LiMg2AlTe4 (space group I-42m, #121) by ML-r²SCAN+rVV10 => average LTC at 300 K excluding isotope scattering, from r2SCAN Boltzmann transport calculations 7.7 W/mK
Au(111)/orthorhombic perovskite-structured LaScO3(100) interface by ML-r²SCAN+rVV10 with HSE06 band edges => n-type SBH 3.16 eV
Ni8AlSi2 (space group R-3c, #167) by ML-PBEsol => bulk modulus 215 GPa
HgFe2O4 (100) (space group Fd-3m, #227) by ML-r2SCAN => ionization potential 5.47 eV
film of P63/mmc Pm(0001) on Ama2 Sr2SnS4(100) by ML-r²SCAN+rVV10 with HSE06 band edges (remark: this method failed a lab check; 4f levels left out) => n-type SBH 0.55 eV
Pd3Sn on a diamond(111) substrate by ML-r²SCAN with HSE06 band edges (remark: this method failed a lab check) => n-type SBH 4.11 eV
PtS (space group P21), Pt and S on each other's sites, charge: 0 by ML-r2SCAN => formation energy of a close antisite pair 3.57 eV
KAg2TaSe4 (113) (space group Ama2, #40) by ML-r²SCAN+rVV10 => ionization potential 5.01 eV
Hf4In8Sn5Ge5 (space group Pmm2, #25) by ML-r2SCAN => modulus of rigidity (G) 36.4 GPa
Ba5Pd2In (space group I4/mcm, #140) by ML-r2SCAN => heat of formation -0.49 eV atom⁻¹
In7BSb8 (space group F-43m), Sb on In's site, in the growth that favours it most by ML-r²SCAN+rVV10 with HSE06 band edges (remark: further charges may be stable) => ΔHf (EF = E_VBM + Eg/2) 1.09 eV
Ca2AuSb (space group P2/c, #13) by ML-r²SCAN, without spin-orbit coupling, averaged at 300 K => mean hole effective mass mh* 0.270 m0
Rb3KMg2Sn2 (space group Pm) by ML-r2SCAN => estimated VBM–CBM gap 0.33 eV
Y2TiN2 (001) (space group P21/m, #11) by ML-r2SCAN => work function Φ 3.04 eV
Ba3Al2F12 (space group Pnnm, #58), V(F) by ML-DD-RSH-CAM (remark: further charges may be stable) => (+1/0) CTL above the VBM 8.89 eV
B8Sb7TeSe8 (space group I-42d, #122) by ML-GW (G0W0 from r²SCAN) => estimated VBM–CBM gap 1.26 eV
Hf5Pd5In6 (120) (space group Amm2, #38) by ML-r2SCAN => surface formation energy 1.42 J/m²
Fe5Sn3IrS16 (space group Ibam, #72) by ML-r²SCAN+rVV10 => heat of formation -0.39 eV atom⁻¹
MgFe2 (210) (space group Fd-3m, #227) by ML-r2SCAN => work function Φ 3.79 eV
MoAu5P4 (space group Cmc21), (001) surface by ML-r2SCAN => surface formation energy 0.71 J/m²
LiNbWO6 (space group R3, #146) by ML-r²SCANh => static εr 34.0
bilayer Nb3Cl8 by ML-r²SCAN+rVV10 (remark: this method failed a lab check) => work of adhesion (Wad) 0.232 J/m²
Ca3(BO3)2 (space group R-3c), C on B's site by ML-HSE06 (remark: further charges may be stable) => (+1/0) CTL above the VBM 3.89 eV
La2O2(CN2) (space group P-3m1, #164) by ML-r2SCAN => average LTC at 300 K excluding isotope scattering, from r2SCAN Boltzmann transport calculations 6.8 W/mK